# Output of a DFT surrogate (not simulated directly)

ML-r2SCAN+rVV10 and r2SCAN gives Ba3Te2S (P-3m1) an αh of 2.28.